Estimated by a model fitted to DFT

cubic ScPt3(111) on top of cubic SiC2N4(111)
functional: estimated r2SCAN+rVV10
remark: this method failed a lab check: work of separation
work per unit area to separate the interface into two free surfaces: 1.55 J m-2

tetragonal NiF2(100) on top of cubic InSb(100)
functional: estimated r2SCAN+rVV10
work per unit area to separate the interface into two free surfaces: 0.5 J m-2

R32 Ni3S2(01-12) on Cmcm Zr3AlN(001)
functional: estimated r2SCAN+rVV10
work per unit area to separate the interface into two free surfaces: 2.83 J m-2

TiN(001) on TiSi2(010) (C49 structure)
functional: estimated r2SCAN+rVV10
remark: this method has passed no lab check, and failed one on pairs that react
reversible work per unit area to separate the interface into two free surfaces: 2 J m-2

hexagonal TiB2(10-12) on top of tetragonal Ba2HfS4(001)
functional: estimated r2SCAN+rVV10
remark: this method failed a lab check: work of separation
work per unit area to separate the interface into two free surfaces: 1.42 J m-2

orthorhombic TiGe2(001) on top of cubic Ni3Ge(110)
functional: estimated r2SCAN+rVV10
work per unit area to separate the interface into two free surfaces: 4.3 J m-2

Sr-terminated SrZrO3(010) (orthorhombic perovskite structure)–Au(111) interface
functional: estimated r2SCAN+rVV10
remark: this method failed a lab check: a work of adhesion's change between two substrates
reversible work per unit area to separate the interface into two free surfaces: 0.86 J m-2

trigonal Ta2C(10-10) on top of orthorhombic InSbS3(001)
functional: estimated r2SCAN+rVV10
remark: this method failed a lab check: work of separation
work per unit area to separate the interface into two free surfaces: 3.6 J m-2

cubic LiGa(100) on top of hexagonal ScB2(10-11)
functional: estimated r2SCAN+rVV10
work per unit area to separate the interface into two free surfaces: 2.2 J m-2

Pm-3m SrTiO3(100) on R-3m Al4C3(0001)
functional: estimated r2SCAN+rVV10
work per unit area to separate the interface into two free surfaces: 1.82 J m-2

Pm-3m ZrRu(110) on I-42d AgAlTe2(103)
functional: estimated r2SCAN+rVV10
remark: this method failed a lab check: work of separation
work per unit area to separate the interface into two free surfaces: 2.18 J m-2

cubic Ni(111) on top of orthorhombic ZrPtGe(100)
functional: estimated r2SCAN+rVV10
work per unit area to separate the interface into two free surfaces: 4.06 J m-2

Ni2B(112) (CuAl2 structure)–AgMg(110) interface
functional: estimated r2SCAN+rVV10
remark: this method has passed no lab check, and failed one on pairs that react
reversible work per unit area to separate the interface into two free surfaces: 2.97 J m-2

P63/mmc Ru(10-10) on Pnma GeS(100)
functional: estimated r2SCAN+rVV10
remark: this method failed a lab check: work of separation
work per unit area to separate the interface into two free surfaces: 2.73 J m-2

Mo2C(111) (ζ-Fe2N structure)–Zr(0001) interface
functional: estimated r2SCAN+rVV10
remark: this method has passed no lab check, and failed one on pairs that react
reversible work per unit area to separate the interface into two free surfaces: 4.33 J m-2

I4/mcm Ba3TiS5(001) on P-42m AgIn5Se8(001)
functional: estimated r2SCAN+rVV10
work per unit area to separate the interface into two free surfaces: 0.65 J m-2